Approximate values from a learned model for possibly hypothetical materials:

## monoclinic CaBeAl5SnPt (Pm, #6)
ML-r2SCAN results
second-order elastic constant C44: 51.8 GPa

## Ti2Ga15Si6W12 (P-3m1)
ML-r2SCAN results
second-order elastic constant C44: 85.6 GPa

## tetragonal TeSIBr (I-4, #82)
ML-r2SCAN+rVV10 results
second-order elastic constant C44: 9.3 GPa

## Ba2Sc10Zn4Pd2Ru (I4/mmm)
ML-r2SCAN results
second-order elastic constant C44: 20.7 GPa

## tetragonal TaTi4Cu4Ge4 (I4/m, #87)
ML-r2SCAN results
second-order elastic constant C44: 89.4 GPa

## rhombohedral Bi2MnCdO6 (R3, #146)
ML-r2SCAN+U results
second-order elastic constant C44: 30.4 GPa

## ZrCuSiP (P4/nmm)
ML-r2SCAN results
second-order elastic constant C44: 99.5 GPa

## cubic La2Pu2O7 (Fd-3m, #227)
ML-r2SCAN+U results
second-order elastic constant C44: 65.0 GPa